ML estimates for known or invented materials (not first-principles results).

With an ML model of a learned potential, we obtain for amorphous Ge0.72Mg0.28O0.86N0.573 a density of 3.76 g/cm^3.
Calculations on NiP/Ge (111) with ML-r²SCAN yield an interface energy per unit area of 0.97 J/m².
With an ML model of a dielectric-dependent hybrid + spin-orbit coupling, we obtain for SrZr0.25Sn0.75O3/PbHf0.5Ti0.5O3 on K0.5Ag0.5TaO3(001) (remark: this method failed a lab check) a band offset VBM(SrZr0.25Sn0.75O3) − VBM(PbHf0.5Ti0.5O3) of -1.64 eV.
Calculations on S9SiSn2 (space group F-43m) with ML-r2SCAN+rVV10 yield a formation enthalpy of -0.35 eV per atom.
Calculations on copper vacancy diffusion in Cu3O9W2 (space group C2/c) (ion charge: 2, path: the easiest) with ML-HSE06 on a learned potential's paths yield a migration barrier of 1.19 eV.
Calculations on a dilute Zn solute in Ir (space group Fm-3m) with ML-r²SCAN yield a solution energy referenced to the solute's elemental chemical potential of -0.20 eV.
Calculations on PbSn0.25Zr0.75O3/PbGe0.75Hf0.25O3, (001) orientation, at the in-plane lattice constant of LaScO3 with an ML model of a dielectric-dependent hybrid + spin-orbit coupling (remark: this method failed a lab check) yield a band offset CBM(PbHf0.25Ge0.75O3) − CBM(PbZr0.75Sn0.25O3) of -0.51 eV.
With ML-r²SCAN, we obtain for Ag4AlZn (space group C2/m) a predicted electronic band gap of 0.00 eV.
With ML-r²SCAN, we obtain for amorphous Ta79H21 (2.066 g/cc) (remark: a learned potential made the glass) an ε(0) of 17.3.
Calculations on Hf4O(101) (space group P2/m) with ML-r²SCAN yield a work function of 3.71 eV.
Calculations on the interface between Pt3Sr and a-Al2O3 with ML-r²SCAN (remark: a learned potential made the glass) yield an unrelaxed W_ad of 1.54 J/m².
Calculations on Ac2O5Re(100) (space group I4/m) with ML-r²SCAN yield an E_surf of 0.97 J/m².
Calculations on the Cu3TaTe4 (110)/ZnTe (110) heterojunction with ML-r2SCAN+rVV10 with HSE06 band edges yield a band offset VBM(Cu3TaTe4) − VBM(ZnTe) of 0.33 eV.
With ML-r2SCAN+rVV10, we obtain for Ba2Na3S6U (space group P-31m) a bulk elastic modulus of 37.2 GPa.
Calculations on amorphous Au44Ti30Se26 oxide with ML-r2SCAN+rVV10 (remark: a learned potential made the glass) yield a Young's modulus E of 54 GPa.
With ML-HSE06 + spin-orbit coupling, we obtain for In0.9375Ga0.0625As0.6875P0.3125/AlSb0.375P0.625, (110) orientation, at the in-plane lattice constant of InP (remark: this method failed a lab check) a band offset CBM(AlP0.625Sb0.375) − CBM(In0.9375Ga0.0625As0.6875P0.3125) of 0.58 eV.
With ML-r2SCAN+rVV10, we obtain for amorphous N44H56 (1.944 g/cc) (remark: a learned potential made the glass) a Young's modulus E of 84 GPa.
Calculations on CaO6PbSi2 (space group C2/c) with ML-r²SCAN yield a m_h of 3.06 m_e.
With ML-r2SCAN+rVV10 with HSE06 band edges, we obtain for Pm-3m ThTe(100) on I-42d CuAlS2(110) (remark: this method failed a lab check) an electron Schottky barrier of 1.11 eV.
Calculations on Mo6NiOSe7 (space group P1) with ML-r²SCAN (remark: without LO-TO splitting) yield a maximum zone-center phonon frequency (no LO-TO splitting) of 475 cm^-1.
With ML-r²SCAN, we obtain for a neutral titanium vacancy defect (VTi) in Ge4MoTi (space group C2/m) (at the Ti-rich extreme) a formation enthalpy of 2.83 eV.
With an ML model of a dielectric-dependent hybrid + spin-orbit coupling, we obtain for NaNbO3/AgTaO3, (001) orientation, at the in-plane lattice constant of SrZrO3 (remark: this method failed a lab check) a band offset VBM(NaNbO3) − VBM(AgTaO3) of -0.20 eV.
With ML-r2SCAN+rVV10 with HSE06 band edges, we obtain for Im-3m Mo(110) on F-43m AlSb(100), fit 2 (remark: this method failed a lab check) an electron Schottky barrier of 1.16 eV.
With ML-RPBE, we obtain for AuBe3Sc(11-20) (space group P3m1) an energy of adsorption of OH (GGA-RPBE) of -2.04 eV.